Surrogate-model predictions

hexagonal ThNi2(0001)/rhombohedral InSe(0001) junction | ML-predicted r²SCAN+rVV10 (remark: this method failed a lab check: work of separation) | work of separation W_sep: 2.05 J m-2
cubic PbSe(110)/tetragonal CuAlTe2(001) junction | ML-predicted r²SCAN+rVV10 | work of separation W_sep: 0.43 J m-2